crystal; symmetry; method; static dielectric constant
Ba2CaMgSiSn; Pnma, orthorhombic; ML-r2SCAN; 29
K4Mn2O7; C2/m, monoclinic; ML-r2SCAN+U and HSE06; 8
ordered CdSbSe0.75S0.25; P21/c, monoclinic; ML-r2SCAN; 15
ordered Mg0.5Cd0.5SnP2; I-4, tetragonal; ML-HSEsol; 11
Hf2Ti6Sn2O19; P312, trigonal; ML-r2SCAN+U and HSE06; 51
K2BeSiS4; Fddd; ML-r2SCAN and r2SCAN+rVV10; 7
ordered AcMg0.5Zn0.5IO6; P312, trigonal; ML-r2SCAN; 12
C12H12Br3N2Sb; P-1, triclinic; ML-r2SCAN; 6.1
Rb7AmTl7Cd7Cl46; R-3, rhombohedral; ML-r2SCAN; 8
K7Ru2C12N17; P21/c, monoclinic; ML-r2SCAN; 5.7
CuTaO3; P21/c; ML-r2SCAN; 41
Tl3NbS4; I-43m; ML-r2SCAN and r2SCAN+rVV10; 19